Estimates, from a fitted model

ML-estimated C11 [GPa]:
Cu0.88Au0.12, 180
CsKY2Se2F4, 101
K0.2Rb0.8Br, 33.4
OSi2, 153
V0.8Mo0.2, 256
Co0.92Pt0.08, 276
Cd2In, 65
KAgSeO4, 54
Rb2EuCd2Cl9, 31.5
SrMg(CO3)2, 187
HfNi2Ir, 311
Cs6HfPt3I22, 18.9
ZnSi, 137
InAsSe4, 33.5
potassium calcium fluoride, 111
CaLu3Cl11, 52